These calculated values have been blurred a little, so none is exact

Formula & Symmetry & Case & Method & Remark & Result \\
\hline
α-quartz SiO2 & - & Al on Si's site next to S on O's site & approximate HSE06 & - & fixed-charge binding energy for Al_Si(+1) + S_O(+1) → Al_Si–S_O(+2) 3.55 eV \\
diamond-cubic Ge & - & carbon replacing a germanium atom paired with a phosphorus atom occupying a germanium site & approximate HSE06 & - & binding energy evaluated at mid-gap 0 eV \\
α-Al2O3 & R-3c & C on O's site next to Y on Al's site & approximate HSE06 & - & binding energy (positive if they attract) (C_O(+3) + Y_Al(0) → C_O–Y_Al(+3)) 0.53 eV \\
HfZrO4 & Pc & nearest-neighbour pair of the O vacancy and Ta at a site normally held by Hf, an ordered alloy & approximate HSE06 & - & transition level above valence band (-1/-2) 4.14 eV \\
monoclinic ZrO2 & - & Y on Zr's site next to a vacancy of O & approximate HSE06 & - & charge-conserving binding energy for Y_Zr(-1) + v_O(0) → Y_Zr–v_O(-1) 0.19 eV \\
wurtzite GaN & - & one Al atom in place of a host Ga atom in the first coordination shell of one Li atom in an interstitial position & approximate HSE06 & - & binding energy at E_F = mid-gap 0.16 eV \\
WSe2 & P63/mmc & H migration by the interstitial mechanism, bulk 2H, charge +1 & approximate r2SCAN & - & diffusion barrier (within the (0 0 1) plane) 1.03 eV \\
tetragonal SrTiO3 & - & nearest-neighbour pair of a vacancy left by a missing O atom and one H atom in an interstitial position & approximate HSE06 & sensitive to the host's soft mode; the perfect host can distort, which the reference lacks; the atom fills the vacancy & defect-pair binding energy for v_O(+2) + H_i(+1) + 2 e⁻ → v_O–H_i(+1) 2.43 eV \\
wurtzite AlN & - & N interstitial paired with Zr on the Al sublattice at nearest-neighbour distance & approximate HSE06 & - & pair binding energy at total charge 0 1.83 eV \\
diamond cubic Si & Fd-3m & Ga-on-Si substitution with Zn occupying one Si site as its nearest neighbour & approximate HSE06 & - & transition level above valence band (0/-1) 0.61 eV \\
zinc blende SiC & - & vanadium-on-silicon substitution & approximate DFT-HSE06 & - & transition level above valence band (0/-1) 2.24 eV \\
B3 AlAs & - & Te on the As sublattice with the V_As defect as its nearest neighbour & approximate HSE06 & Te_As–v_As can rearrange into a lower defect & binding energy of the +2 complex -0.33 eV \\